Predictions of a model fitted to DFT for real and hypothetical materials.

With ML-DFT (r2SCAN), we obtain for SrPd3Au2 (space group Imma) a ρλ product along the best axis of 14.8 ×10⁻¹⁶ Ω m².